Output of a DFT surrogate for materials that may not exist.

At the ML-HSE06 hybrid DFT level, CBr [P63mc] shows an estimated electronic band gap of 3.9 eV.
At the ML-HSE06 hybrid DFT level, BiLi6S5At [P1] shows an estimated electronic band gap of 2.0 eV.
At the ML-HSE06 hybrid DFT level, Bi2NdPS4O3 [P21/m] (remark: 4f levels left out) shows an estimated electronic band gap of 2.4 eV.
According to ML-DD-r2SCANH with spin-orbit coupling, HfAl2BaO6 [P21] has an estimated electronic band gap of 7.7 eV.
At the ML-HSE06+D3 level, Ge3S5F2 [I-4] shows an estimated electronic band gap of 3.7 eV.
According to ML-DD-r2SCANH with spin-orbit coupling, MnN3P2 [P-1] has an estimated electronic band gap of 1.9 eV.
According to ML-HSE06 hybrid DFT, BaSiSSe2 [Pnma] has an estimated electronic band gap of 3.0 eV.
According to ML-HSE06 hybrid DFT, Rh4Pt3TlZr [Pmmm] has an estimated electronic band gap of 0.0 eV.
According to ML-G0W0 with spin-orbit coupling, H5C12I2Cl3 [Amm2] has an estimated electronic band gap of 3.5 eV.
According to ML-HSE06 hybrid DFT, Pd3AgZn3Mg3 [Cmcm] has an estimated electronic band gap of 0.0 eV.
According to ML-HSE06 hybrid DFT, USr2Rb3Se6 [C2/m] has an estimated electronic band gap of 2.4 eV.
At the ML-HSE06 hybrid DFT level, Sr2La8MgSb3Te12 [P-3m1] shows an estimated electronic band gap of 0.0 eV.
At the ML-HSE06 hybrid DFT level, Nb2ZnTiLa2O2 [I4mm] shows an estimated electronic band gap of 0.0 eV.
According to ML-HSE06 hybrid DFT, AcNa3Br6 [P21/c] has an estimated electronic band gap of 5.7 eV.
At the ML-HSE06 hybrid DFT level, LiAlWSiN4 [R3m] shows an estimated electronic band gap of 1.9 eV.
At the ML model of an optimally tuned hybrid with spin-orbit coupling level, Cd2Ag2GeSiTe6 [P21] shows an estimated electronic band gap of 1.6 eV.
According to ML-HSE06 hybrid DFT, HfCa8Te6S6 [C2/m] has an estimated electronic band gap of 1.2 eV.
At the ML-HSE06 hybrid DFT level, K3OF [C2/c] shows an estimated electronic band gap of 2.6 eV.
According to ML-HSE06 hybrid DFT, GaBeZnCuS4 [P2221] has an estimated electronic band gap of 3.2 eV.
At the ML-HSE06 hybrid DFT level, RhSiTe3 [R-3] shows an estimated electronic band gap of 0.9 eV.
According to ML-HSE06 hybrid DFT, Sr2GeTe2F2 [P-4m2] has an estimated electronic band gap of 1.1 eV.
According to ML-HSE06 hybrid DFT, Au2ZnO4 [I41/amd] has an estimated electronic band gap of 2.6 eV.
According to ML-HSE06 hybrid DFT, C4H8BF4LiO [P21/c] has an estimated electronic band gap of 8.0 eV.
At the ML-HSE06 hybrid DFT level, ZrKRb2OBr5 [I4mm] shows an estimated electronic band gap of 4.4 eV.
According to ML-HSE06 hybrid DFT, FrNp2F8 [C2/m] has an estimated electronic band gap of 0.0 eV.
At the ML-HSE06 hybrid DFT level, PbMg7Ni16O32 [C2] shows an estimated electronic band gap of 1.7 eV.
According to ML-HSE06 hybrid DFT, HoNaCs2Se6 [Fm-3m] (remark: 4f levels left out) has an estimated electronic band gap of 1.5 eV.
At the ML-HSE06 hybrid DFT level, Al2In2ZnAs4Te [R3] shows an estimated electronic band gap of 1.5 eV.
According to ML-HSE06 hybrid DFT, NaPaP2 [R-3m] has an estimated electronic band gap of 1.9 eV.
At the ML-HSE06 hybrid DFT level, Ce3Ag3Te2As3S [P4/mmm] shows an estimated electronic band gap of 0.0 eV.
At the ML-DD-r2SCANH with spin-orbit coupling level, HfRbCsO3 [C2/c] shows an estimated electronic band gap of 6.7 eV.
At the ML-HSE06 hybrid DFT level, C2H3Br3 [Pnma] shows an estimated electronic band gap of 4.6 eV.